# Output of a DFT surrogate

We ran ML-DFT-r2SCAN on Cu4Li3In4 (Immm) and found that its reflectance at 633 nm is 65.2 %. We ran ML-DFT-r2SCAN on hexagonal Sn₆Nb₆Sr (P6/mmm) and found that its reflectance at 633 nm is 49.5 %. When monoclinic Ga₂Bi₂Mg₅ (C2/m) is calculated with ML-DFT-r2SCAN, the reflectance at 633 nm is 58.6 %. We ran ML-DFT-r2SCAN on tetragonal PtAl₃La₂Sb₄ (P4̄m2) and found that its reflectance at 633 nm is 54.0 %. We ran ML-DFT-r2SCAN on Ca2NbRh4Ge3 (Pmmm) and found that its reflectance at 633 nm is 52.0 %. When tetragonal Ni₂BaGe₂ (P4/nmm) is calculated with ML-DFT-r2SCAN, the reflectance at 633 nm is 57.5 %. When NiGaGe (R-3m) is calculated with ML-DFT-r2SCAN, the reflectance at 633 nm is 45.8 %. We ran ML-r2SCAN+rVV10 on Y4SnPS2 (P2/m) and found that its reflectance at 633 nm is 33.2 %.